# Properties predicted by machine learning for known or invented materials (not simulated directly)

ML-DFT-r2SCAN run on crystalline Hf on a-HfSiO4 (remark: a learned potential made the glass) finished: unrelaxed W_sep = 3.13 J m⁻²
ML-DFT-r2SCAN run on CoRe on a-Al2O3, interfacial oxygen 4.5 nm⁻² (remark: a learned potential made the glass) finished: unrelaxed W_sep = 1.87 J m⁻²
ML-DFT-r2SCAN run on Mo3Lu on a-Al2O3 (remark: a learned potential made the glass) finished: unrelaxed W_sep = 2.92 J m⁻²
ML-DFT-r2SCAN run on HfGa on a-ZrO2 (remark: a learned potential made the glass) finished: unrelaxed W_sep = 2.80 J m⁻²
ML-DFT-r2SCAN run on ReGa on amorphous Al2O3 (remark: a learned potential made the glass) finished: unrelaxed W_sep = 0.75 J m⁻²
ML-DFT-r2SCAN run on BeHf on a-HfO2, interfacial oxygen 4.5 nm⁻² (remark: a learned potential made the glass) finished: unrelaxed W_sep = 3.62 J m⁻²
ML-DFT-r2SCAN run on largely disordered Lu on a-ZrO2, interfacial oxygen 4.5 nm⁻² (remark: a learned potential made the glass) finished: unrelaxed W_sep = 5.44 J m⁻²
ML-DFT-r2SCAN run on Pd3Zr on a-Al2O3 (remark: a learned potential made the glass) finished: unrelaxed W_sep = 1.59 J m⁻²
ML-DFT-r2SCAN run on crystalline YZn on amorphous HfSiO4 (remark: a learned potential made the glass) finished: unrelaxed W_sep = 2.79 J m⁻²
ML-DFT-r2SCAN run on Pt3Ba on a-HfO2 (remark: a learned potential made the glass) finished: unrelaxed W_sep = 1.78 J m⁻²
ML-DFT-r2SCAN run on Ta3Zn on a-HfSiO4 (remark: a learned potential made the glass) finished: unrelaxed W_sep = 1.40 J m⁻²
ML-DFT-r2SCAN run on crystalline W3Al on amorphous HfSiO4 with 2 O/nm² between them (remark: a learned potential made the glass) finished: unrelaxed W_sep = 1.67 J m⁻²
ML-DFT-r2SCAN run on crystalline IrW on a-Al2O3, interfacial oxygen 2 nm⁻² (remark: a learned potential made the glass) finished: unrelaxed W_sep = 2.23 J m⁻²
ML-DFT-r2SCAN run on crystalline Ta3Lu on a-Al2O3, interfacial oxygen 4.5 nm⁻² (remark: a learned potential made the glass) finished: unrelaxed W_sep = 2.94 J m⁻²
ML-DFT-r2SCAN run on W3Bi on a-ZrO2 (remark: a learned potential made the glass) finished: unrelaxed W_sep = 0.37 J m⁻²
ML-DFT-r2SCAN run on MoPt on a-HfSiO4 (remark: a learned potential made the glass) finished: unrelaxed W_sep = 1.34 J m⁻²